Machine-learning estimates, not calculations

crystal, system, functional, result
wurtzite AlN, Br on the N site paired with a V_Al vacancy, surrogate HSE06, binding energy (positive if they attract) (Fermi level at the conduction band's bottom) 2.58 eV
wurtzite GaN, F_N substitutional defect and Se at a site normally held by N on neighbouring sites, estimated HSE06, energy released by the reaction F_N(0) + Se_N(+1) → F_N–Se_N(+1) 0.71 eV
α-Al2O3, Ca_Al-Nb_Al pair, ML-HSE06, binding energy (positive if they attract) (Fermi level at the valence band's top) -0.38 eV
"Hf0.5Zr0.5O2 in hafnia's polar orthorhombic form, with Hf and Zr in alternate (001) planes", Cu on the Hf site beside a Be atom occupying a Hf site, estimated HSE06, binding energy (Fermi level at the conduction band's bottom) -0.36 eV